{"formula": "NiGeSb2", "sg": "I-42d", "xc": "ML-HSE06+D3", "formation energy [eV/atom]": -0.01}
{"formula": "Fe₂VGa", "sg": "P4/mmm", "xc": "ML-r2SCAN", "plasma frequency [eV]": 2.63}
{"formula": "V₂Te₃", "sg": "P2₁/m", "case": "neutral vanadium vacancy, V-rich", "xc": "ML-r2SCAN", "formation enthalpy [eV]": 1.61}
{"formula": "BaSi5", "sg": "P6/mmm", "xc": "ML-r2SCAN", "K0 [GPa]": 70}
{"formula": "P-3m1 MgCl₂ (0001)/P4/nmm PbBrF (001)", "xc": "ML-r2SCAN+rVV10 with HSE06 band edges", "valence band offset Ev(film) − Ev(substrate) [eV]": -1.34}
{"formula": "LiEr₃Cd₂", "sg": "P2₁/m", "case": "neutral erbium vacancy, Er-rich", "xc": "ML-r2SCAN", "formation enthalpy [eV]": 1.70}
{"formula": "a-Te-Ga-Se-As (16 at.% Ga, 16 at.% Se and 6 at.% As, balance Te)", "xc": "ML-r2SCAN+D3", "remark": "a learned potential made the glass", "estimated band gap (tail states excluded) [eV]": 0.99}
{"formula": "a-Se-Ge-Te (21 at.% Ge and 12 at.% Te, balance Se)", "xc": "ML-r2SCAN+D3", "remark": "a learned potential made the glass", "ΔE_form [eV/atom]": -0.09}
{"formula": "ordered Zr₀.₇₅Ti₀.₂₅O₂", "sg": "I-42m", "case": "hydrogen at the oxygen position, in the growth that favours it most", "xc": "ML-r2SCAN with HSE06 band edges", "remark": "further charges may be stable", "midgap formation energy [eV]": -0.06}
{"formula": "Ni(001) on PtSi(210) (MnP structure)", "xc": "ML-r2SCAN+rVV10", "remark": "this method failed a lab check", "interfacial work of separation [J/m²]": 3.56}
{"formula": "MgZn3Cu4F16", "sg": "P-4m2", "xc": "ML-r2SCAN+U", "electron effective mass m* [m0]": 14.8}
{"formula": "Ra₂LuSbO₆", "sg": "Fm-3m", "xc": "ML-r2SCAN", "mh* [m0]": 2.42}
{"formula": "Nb3Pt on CdZnTe2(110)", "xc": "ML-r2SCAN", "interfacial energy σ [J/m²]": 1.05}
{"formula": "Ti-Zr-Cu amorphous alloy (17 at.% Zr and 4 at.% Cu, balance Ti)", "xc": "ML-r2SCAN", "remark": "a learned potential made the glass; the modulus is about 15% above a fully relaxed glass's", "elastic modulus (E) [GPa]": 80}
{"formula": "CuGeP₂", "sg": "I-42d", "xc": "ML-r2SCAN", "formation energy [eV/atom]": -0.05}
{"formula": "amorphous silicon aluminum germanium oxide (Si₀.₅₅Al₀.₃₂Ge₀.₁₃O₁.₈₄)", "xc": "ML-r2SCAN+rVV10", "remark": "a learned potential made the glass", "elastic modulus (E) [GPa]": 74}
{"formula": "Sc₄Sb₂S₉", "sg": "C2/m", "case": "(20-1) slab, from the bulk band edges", "xc": "ML-r2SCAN+rVV10", "ionization potential (IP) [eV]": 5.50}
{"formula": "CrCu", "sg": "I4₁/amd", "case": "(001) slab", "xc": "ML-r2SCAN", "WF [eV]": 4.29}
{"formula": "Al₃Zn₃GaSnSb₄", "sg": "P4/m", "xc": "ML-r2SCAN", "modulus of elasticity in shear [GPa]": 23.9}
{"formula": "KPd₃H₂", "sg": "Cmmm", "xc": "ML-r2SCAN", "modulus of elasticity in shear [GPa]": 29.5}
{"formula": "MgMn₂N₂", "sg": "P4₂/nmc", "case": "(211) slab", "xc": "ML-r2SCAN+rVV10", "E_surf [J/m²]": 1.64}
{"formula": "Ni(001) on MoSi2(001) (molybdenum disilicide structure)", "xc": "ML-r2SCAN+rVV10", "remark": "this method failed a lab check", "interfacial work of separation [J/m²]": 4.74}
{"formula": "AuZrMoS₄", "sg": "Cmcm", "xc": "ML-r2SCAN+rVV10", "formation energy [eV/atom]": -1.02}
{"formula": "TiAl (101) on an Al-terminated Ta₂AlC (0001) (211 MAX type) substrate", "xc": "ML-r2SCAN+rVV10", "remark": "this method failed a lab check", "interfacial work of separation [J/m²]": 3.37}
{"formula": "stack of two GeTe₂ monolayers", "xc": "ML-r2SCAN+rVV10", "remark": "this method failed a lab check", "work of adhesion [J/m²]": 0.334}
{"formula": "Fm-3m ZrO2(110) on R-3m LiCoO2(0001)", "xc": "ML-r2SCAN+rVV10 with HSE06 band edges", "valence band offset Ev(film) − Ev(substrate) [eV]": -0.42}
{"formula": "Sc₄Rh₂Ge", "sg": "P1", "xc": "ML-r2SCAN", "modulus of elasticity in shear [GPa]": 32.9}
{"formula": "AgNbO₃/BaₓPb₁₋ₓSnO₃ (x = 0.5) heterostructure, (001) orientation, at the in-plane lattice constant of BaHf₀.₂₅Ti₀.₇₅O₃", "xc": "an ML model of a dielectric-dependent hybrid + spin-orbit coupling", "remark": "this method failed a lab check", "conduction band offset Ec(second layer) − Ec(first layer) [eV]": 0.23}
{"formula": "C₂₀H₁₂As₂O₄Pb", "sg": "P-1", "xc": "ML-HSE06", "estimated E_gap [eV]": 3.81}
{"formula": "Pd₃Zn", "sg": "I4/mmm", "case": "Zn–Pd exchange defect, charge: 0", "xc": "ML-r2SCAN", "formation energy of a pair of neighbouring anti-site defects [eV]": 0.34}
{"formula": "Na4ZnHgO4", "sg": "P21", "xc": "ML-HSE06", "remark": "without LO-TO splitting", "top zone-centre optical mode [cm^-1]": 583}
{"formula": "Li₂MnSi₄O₁₀", "sg": "P-1", "case": "(001) slab, from the bulk band edges", "xc": "ML-HSE06", "ionization potential (IP) [eV]": 6.42}